tetragonal BaSrTi2O6 (110) [perovskite (100)]/normal spinel MgIn2S4 (100) interface, fit 2 by ML-r2SCAN+rVV10 (remark: this method failed a lab check) => work of separation per unit area 0.82 J m-2
Zr5Zn (Cmmm) by ML-r²SCAN => formation enthalpy -0.04 eV per atom